Estimates, from a fitted model

For each compound: ML-estimated static dielectric constant; ML-estimated electronic dielectric constant; ML-estimated linear thermal expansion coefficient [ppm/K]; ML-estimated band gap [electronvolts]; ML-estimated formation energy [eV/atom]
GdEuP2O8 10.1, 3.3, 7.0, 3.67, -3.2
orthorhombic CaClBr (#62) 6.9, 2.9, 23.6, 6.84, -2.6
Cd0.92Cu0.08O 17.7, 5.2, 11.9, 2.28, -1.3
orthorhombic GeN2Sr (#33) 14.5, 4.8, 7.8, 3.39, -0.78
YbYO3 18.8, 3.7, 7.9, 4.48, -3.9
TmNi2NbO6 16.7, 4.6, 9.6, 2.63, -2.5
KBP4O12 5.1, 2.4, 20.6, 7.90, -2.5
Yb3ScO6 15.5, 3.6, 8.0, 4.62, -3.8
tetragonal Pb4CaO5 (#87) 19.9, 5.6, 19.5, 2.60, -1.6
monoclinic Na2OsO3 (#15) 14.7, 7.7, 18.3, 0.13, -1.5
Y0.8Bi0.2PO4 12.1, 3.2, 7.2, 5.04, -3.0
orthorhombic Sc2Cu2S5 (#33) 15.4, 7.8, 11.1, 1.50, -1.4
KCoCl3 6.4, 2.9, 27.2, 3.54, -1.6
K2Na3InS4 8.8, 3.6, 25.2, 3.11, -1.3
TeF6 (tellurium(VI) fluoride) 3.94, 1.9, 31.5, 6.89, -2.1
CoWMoO6 19.0, 5.7, 8.1, 1.70, -2.0
Ti11Sn3O28 52, 5.7, 7.3, 3.15, -3.0
VCrH2O5 7.7, 3.9, 11.0, 2.46, -1.9
orthorhombic Ca0.77Sr0.23MnO3 (#62) 37.0, 7.1, 13.9, 1.46, -2.6
Ba3Ti7Sn2O21 38.5, 4.6, 7.6, 3.27, -3.1
InAlO3 11.4, 3.5, 6.6, 4.30, -2.7
Co2.6Ni0.4O4 11.0, 6.4, 9.6, 1.32, -1.3
F 2.82, 2.2, 44.1, 6.13, -0.22
Sc2MnCoO6 17.9, 5.4, 10.2, 1.55, -2.8
tetragonal Cs2BaO2 (#139) 15.5, 3.8, 20.8, 2.87, -1.9
PbTiS3 48.2, 10, 14.1, 0.91, -1.1
Sr2FeGe2O7 9.5, 3.0, 9.9, 2.85, -2.4
Gd3O4Br 13.7, 4.0, 10.8, 5.26, -3.6
LaMg2TiNbO8 31.2, 4.5, 9.3, 3.33, -3.3
SrSnSi3O9 7.3, 2.6, 3.5, 6.01, -3.0
orthorhombic GdSnTaO6 (#60) 19.1, 4.2, 5.3, 4.39, -3.0
Fe0.186Al0.744O 9.9, 3.7, 7.5, 2.96, -3.0